Approximate values from a learned model for known or invented materials (not simulated directly)

ML-r2SCAN run on K₂Ta₆P₃S₆ (Pmc2₁, no. 26) finished: formation energy from the elements = -1.21 eV/atom
ML-r2SCAN run on IrAsP (P2₁/c, no. 14) finished: ion-clamped dielectric constant = 16.6
ML-r2SCAN run on Hf (P6₃/mmc, no. 194), isolated Ba solute atom finished: enthalpy of solution from the pure element = 3.07 eV
ML-r2SCAN run on Cu2C2As3H2Br2 (C2/c) (remark: without LO-TO splitting) finished: highest-frequency Γ mode without LO–TO splitting = 2467 cm-1
ML-RPBE run on Ca₅ZrNi₂Sb₂ (P3m1, no. 156), (0001) surface plane finished: DFT (RPBE) adsorption energy for Cl* = -2.65 eV
ML-r2SCAN run on YN (R3m, no. 160) finished: total (electronic + ionic) dielectric constant = 30.7
ML-r2SCAN run on TiRe₄N₃ (P2₁2₁2₁, no. 19) finished: B0 = 356 GPa
ML-r²SCAN+rVV10 run on C₃H₄KN₃OS₃ (P1̄, no. 2) finished: shear modulus = 7.8 GPa